According to ML-r2SCAN+rVV10 with HSE06 band edges, a Br atom occupying a Se lattice site (Br_Se) in CuAlP2Se6 in R3, #146 (defect formation energy minimized over growth conditions) (remark: further charges may be stable) has an energy of formation for net charge -1 with the electron chemical potential at the VBM of 2.52 eV. At the ML-r2SCAN+rVV10 level, P4/mmm FeNi(101) on P213 FeSi(100) shows a shortest nearest-neighbor distance across the interface of 2.24 Å.